compound, method, remark, mean coordination
non-crystalline Ga69Se31 (at.%), ML-r2SCAN+rVV10, a learned potential made the glass, 4.2
a-Fe41W22Ba9B28 (at.%), ML-DFT (r2SCAN), a learned potential made the glass, 11.0